Estimates, from a fitted model

# ML-estimated lattice component of the thermal conductivity [W/(m K)]; ML-estimated bulk modulus [GPa]; ML-estimated average volume per atom [Å^3]
BaGa2Te2 is 1.0 36.1 30.8
BaTl2Te2 is 0.77 24.5 37.0
KSb3Zn4 is 0.8 30.8 26.1
GeSbSc3Te7 is 0.9 38.8 28.9
Pr0.0455Ce0.8645Fe4Sb11.97 is 1.5 89 22.3
Re3Sb7 is 3.4 126 21.9
AsCeNa9Sb3 is 0.79 26.9 28.2
Yb0.94Ru4Ge12.04Si0.03 is 2.4 133 16.90
CaNi2Sb2 is 3.0 80 19.69
BSb2Se4 is 0.72 22.8 25.6
KTbTe2 [R-3m] is 1.9 29.6 35.3
BiSi0.97Sn0.03Te3 is 0.8 31.1 32.5
GeSbTe3 is 0.75 35.5 31.3
Ti0.1Zr0.9Te2 is 2.6 29.3 29.3
AgCrS11Tb6 is 1.6 80 21.6
RuSi0.06Sb2Te0.94 is 1.6 79 24.1